# Approximate values from a learned model for known or invented materials (not simulated directly)

| Formula | Symmetry | Method | Polaron-renormalised hole mass [m_0] |
|---|---|---|---|
| AgZn$_2$TlO$_4$ | I$\bar{4}$2m | ML-r²SCAN | 2.52 |
| BeS | F-43m | ML-r²SCAN | 0.95 |
| La$_3$AlPo$_6$ | Cmc2$_1$ | ML-r²SCAN | 0.59 |
| Lu$_3$AsO$_7$ | P3$_1$ | ML-r²SCAN | 13.0 |
| Li$_2$Ga$_2$Si$_3$Se | C2 | ML-r2SCAN+rVV10 and r2SCAN | 0.338 |
| SrSc$_2$Ti$_3$S$_2$O$_8$ | P$\bar{1}$ | ML-r²SCAN | 3.26 |
| Lu$_3$GaO$_6$ | R$\bar{3}$ | ML-r²SCAN | 8.1 |
| BiSbS$_3$ | Pnma | ML-r2SCAN+rVV10 and r2SCAN | 1.75 |
| TlInPd$_2$O$_7$ | P$\bar{1}$ | ML-r²SCAN | 3.51 |
| Tb$_2$Nb$_2$H$_6$O$_9$ | Pc | ML-r²SCAN | 7.9 |
| Cs$_2$Cd$_2$GaTe$_4$Pb$_3$Au | P$\bar{1}$ | ML-r²SCAN | 0.96 |
| ZnPdGe2O6 | Cmmm | ML-r²SCAN | 4.0 |